Estimates, from a fitted model

For each compound: ML-estimated polycrystalline shear modulus [gigapascals]; ML-estimated highest phonon frequency [cm^-1]; ML-estimated hardness [GPa]; ML-estimated formation enthalpy [eV/atom]
TaAlSn, 66, 351, 6.1, -0.20
PIr, 95, 477, 11.2, -0.60
GeS2O4, 18.8, 974, 3.49, -1.3
cubic sodium germanide Na4Ge23 (Pm-3n), 29.3, 289, 4.04, -0.02
intermetallic Fe0.6Cu0.4, 53, 286, 2.54, 0.08
Al1.98Ca0.108Fe0.47Mn2.43O12Si3Sr0.012, 97, 1009, 13.8, -2.9
LaSbF8, 19.6, 682, 2.01, -3.2
hafnium platinum carbide Hf2PtC, 96, 559, 6.9, -1.1
Re2CoC, 142, 563, 14.5, -0.02
Ba0.5Sr0.5O, 45.4, 273, 4.07, -2.9
intermetallic Al0.43Pt3.57, 76, 236, 2.23, -0.29
Sm6Ga24Fe3As2Rh2, 51, 273, 4.71, -0.55
Mo5GeB2, 139, 554, 15.9, -0.36
Au0.92Cu0.08, 31.1, 157, 1.31, 0.01
WCu2SeO7, 36.8, 985, 4.84, -1.3
Ti2CTe, 84, 598, 5.6, -0.9
Cs2CdSi2Te2O10, 24.9, 991, 3.90, -2.1
potassium strontium fluoride KSrF3, 22.8, 340, 0.79, -3.7
Al0.995Mn0.005HO2, 126, 2051, 11.4, -2.6
hexagonal aluminum silicide AlSi2 (P6_422), 49.5, 411, 6.2, 0.03
copper silicide Cu5Si3, 60, 376, 7.0, -0.06
Zn0.74Ni0.0018Fe0.1782Mg0.08Al2O4, 103, 804, 13.5, -3.1
intermetallic La2Mn9Al, 44.7, 304, 5.4, -0.14
Zn8Mg5, 32.1, 284, 4.17, -0.12
VAu3 (I4/mmm), 41.3, 189, 2.32, -0.02
AlCr2Te, 32.4, 357, 3.66, -0.20
aluminum iron germanide Al2Fe3Ge3, 77, 420, 5.9, -0.22
gallium iron boride GaFe2B2, 100, 834, 8.7, -0.28
neodymium zirconium fluoride NdZr2F11, 33.8, 659, 4.19, -4.1
F7H4As2O, 6.4, 1873, 0.99, -1.7
Sn2Co3CaSb6F30, 16.7, 661, 2.14, -2.4
hafnium monoxide, 132, 474, 16.2, -2.8